Machine-learning estimates, not calculations

Within ML-estimated r2SCAN+rVV10, hexagonal Tm(10-10) covered by tetragonal V3B2(100) is found to have a work of interfacial separation of 3.61 J/m^2. F-43m NiMnSb(111) on Fddd RuGa2(010) was studied in ML-estimated r2SCAN+rVV10 (remark: this method failed a lab check: work of separation), where its work of interfacial separation equals 3.1 J/m^2. Within ML-estimated r2SCAN+rVV10, Fm-3m NbN(100) on I4/mcm Hf2Si(001) is found to have a work of interfacial separation of 3.07 J/m^2. tetragonal In(001) covered by monoclinic TaAs2(20-1) was studied in ML-estimated r2SCAN+rVV10, where its work of interfacial separation equals 1.4 J/m^2. tetragonal BaO2(110) covered by rhombohedral PtCoO2(11-20) was studied in ML-estimated r2SCAN+rVV10 (remark: this method failed a lab check: work of separation), where its work of interfacial separation equals 1.45 J/m^2. tetragonal SnF4(001) covered by cubic ScAl3(100) was studied in ML-estimated r2SCAN+rVV10 (remark: this method failed a lab check: work of separation), where its work of interfacial separation equals 2.96 J/m^2. SiC(111)A [F-43m] covered by orthorhombic SrCO3(001) was studied in ML-estimated r2SCAN+rVV10, where its work of interfacial separation equals 1.37 J/m^2. cubic ErMg(100) covered by tetragonal CoGa3(001) was studied in ML-estimated r2SCAN+rVV10, where its work of interfacial separation equals 3.19 J/m^2. Within ML-estimated r2SCAN+rVV10, Mo(110) deposited on MnP-structured NiSi(210) (remark: this method has passed no lab check, and failed one on pairs that react) is found to have a work of separation (WoS) of 4.01 J/m^2. cubic MgAu(100) covered by tetragonal TiAlN2(110) [rock salt (100)] was studied in ML-estimated r2SCAN+rVV10, where its work of interfacial separation equals 1.38 J/m^2. cubic Co(100) covered by cubic Mo3Al2C(100) was studied in ML-estimated r2SCAN+rVV10, where its work of interfacial separation equals 4.42 J/m^2. Within ML-estimated r2SCAN+rVV10, Fm-3m YSe(100) on R-3m RbHoSe2(11-20) (remark: this method failed a lab check: work of separation) is found to have a work of interfacial separation of 0.77 J/m^2.